Learned estimates of DFT results for known or invented materials (not simulated directly):

| formula | symmetry | case | functional | remark | result |
|---|---|---|---|---|---|
| UTc2 (1 0 5) surface | I4/mmm, #139 | - | ML-r²SCAN | - | E_surf 2.12 J/m² |
| Na16V3CrCo4O24 | C2, #5 | - | ML-r2SCAN+U | - | hole effective mass 17.1 m_e |
| Co(Rh) alloy at 800 K | - | - | ML-r²SCAN | - | Gibbs free energy of grain boundary segregation -0.22 eV |
| BeFe8Ga7Se8O48 | P1, #1 | - | ML-HSE | - | formation energy per atom -1.24 eV/atom |
| GaAs0.5625P0.125Sb0.3125/AlAs1−xSbx (x = 0.25) interface grown on AlAs0.55Sb0.45(001) | - | - | ML-HSE06 + spin-orbit coupling | this method failed a lab check | CBM of AlAs0.75Sb0.25 relative to GaAs0.5625P0.125Sb0.3125 0.30 eV |
| ScFeH3CP2O10 | P21/c, #14 | - | ML-r2SCAN+U+rVV10 | - | hole effective mass 34 m_e |
| film of Lu3Mg on HfO2 | - | - | ML-r²SCAN | a learned potential made the glass; this method failed a lab check | eWF 3.30 eV |
| Na2CaV4S9O3 | P4/nbm, #125 | at T = 300 K | ML-r²SCAN | - | isotopically pure lattice thermal conductivity 1.44 W/mK |
| ScAg2Ga2 | R-3m | (01-12) surface | ML-RPBE | - | adsorption energy of atomic hydrogen at the GGA-RPBE level -0.10 eV |
| ScNbRh2Bi2 | Pmn21, #31 | vacancy on the Rh sublattice, at the allowed chemical potentials that minimize its formation energy | ML-r2SCAN with HSE06 band edges | further charges may be stable | formation energy for E_F in the middle of the band gap 1.13 eV |
| neodymium borate (1 0 0) surface | P21/m, #11 | - | ML-r²SCAN | 4f levels left out | ionization potential (IP) 6.06 eV |
| BaPt3Ni2 (0 0 1) surface | Cmmm, #65 | - | ML-r2SCAN+rVV10 | - | E_surf 1.70 J/m² |
| BaGa2AlON3 | R3m | - | ML-r²SCAN | - | formation energy per atom -1.31 eV/atom |
| Ta2Nb3FeO14 | P212121, #19 | - | ML-r2SCAN+U and HSE06 | - | ε_inf 4.64 |
| bilayer Zn3Al2S6 | - | - | ML-r2SCAN+rVV10 | this method failed a lab check | work of separation 0.392 J/m² |
| CeMoH2Br4 | P-6m2, #187 | - | ML-r2SCAN+rVV10 | - | electron effective mass 33 m_e |